Surrogate-model predictions

According to ML-DFT-HSE06, the Li–H complex (Li(Hf)–H(i)) in ordered Hf0.5Zr0.5O2 [Pc] (ordered alloy) has a binding energy (positive if they attract) (Li_Hf(0) + H_i(+1) → Li_Hf–H_i(+1)) of 0.76 eV.
According to ML-DFT-HSE06, the N–Te complex (N(O)–Te(O)) in ferroelectric orthorhombic HfO2 has a binding energy (positive if they attract) (Fermi level at the host's own trapped hole's level) of -3.74 eV.
According to estimated DFT-HSE06, the B–Zr complex (B(Mo)–Zr(Mo)) in molybdenite (MoS2) [P6_3/mmc] has a binding energy (positive if they attract) (between neutral defects) of 0.9 eV.
At the ML-predicted DFT-HSE06 level, the N–Ti complex (N(O)–Ti(Sc)) in cubic Sc2O3 shows a binding energy (positive if they attract) (Fermi level at the conduction band's bottom) of -0.12 eV.
According to surrogate DFT-HSE06, a Ce monovacancy adjacent to a Cu-for-Ce substitution in ceria (CeO2) has a binding energy (positive if they attract) (Cu_Ce(-1) + v_Ce(-2) → Cu_Ce–v_Ce(-3)) of 1.06 eV.
At the ML-DFT-HSE06 level, the Co–Fe complex (Co(i)–Fe(i)) in θ-Al2O3 shows a binding energy (positive if they attract) (Fermi level at the valence band's top) of -2.06 eV.
According to surrogate DFT-HSE06, P on Si's site next to interstitial vanadium (V, which isn't a vacancy) in 3C-SiC [F-43m] has a binding energy (positive if they attract) (P_Si(+1) + vanadium_i(+1) → P_Si–vanadium_i(+2)) of -0.24 eV.
At the ML-predicted DFT-HSE06 level, the Ta–Zr complex (Ta(W)–Zr(W)) in 2H-WS2 [P6_3/mmc] shows a binding energy (positive if they attract) (between neutral defects) of -0.05 eV.
According to ML-DFT-HSE06, the Ga–Si complex (Ga(B)–Si(B)) in h-BN [P6_3/mmc] has a binding energy (positive if they attract) (Fermi level at the conduction band's bottom) of 0.15 eV.
At the ML-DFT-HSE06 level, the S–F complex (S(O)–F(i)) in beta-Ga2O3 [C2/m] shows a binding energy (positive if they attract) (between neutral defects) of 0.83 eV.
According to ML-DFT-HSE06, P on Si's site next to Sr on Si's site in beta-Si3N4 [P63/m] has a binding energy (positive if they attract) (P_Si(+1) + Sr_Si(-2) → P_Si–Sr_Si(-1)) of 1.75 eV.
At the surrogate DFT-HSE06 level, Ta on La's site next to interstitial Be in rhombohedral LaAlO3 [R-3c] shows a binding energy (positive if they attract) (Ta_La(-1) + Be_i(0) → Ta_La–Be_i(-1)) of 1.49 eV.
According to ML-predicted DFT-HSE06, the Mg–Zn complex (Mg(Zr)–Zn(Zr)) in m-ZrO2 has a binding energy (positive if they attract) (Mg_Zr(0) + Zn_Zr(0) → Mg_Zr–Zn_Zr(0)) of 1.12 eV.
According to ML-DFT-HSE06, the As–Y complex (As(Ga)–Y(Ga)) in GaAs has a binding energy (positive if they attract) (As_Ga(0) + Y_Ga(0) → As_Ga–Y_Ga(0)) of 0.2 eV.
At the estimated DFT-HSE06 level, the Ba–C complex (Ba(In)–C(In)) in c-In2O3 shows a binding energy (positive if they attract) (Fermi level at the host's own trapped hole's level) of 1.11 eV.
At the estimated DFT-HSE06 level, Cl on O's site next to P on O's site in rutile SnO2 [P42/mnm] shows a binding energy (positive if they attract) (Fermi level at the valence band's top) of -1.3 eV.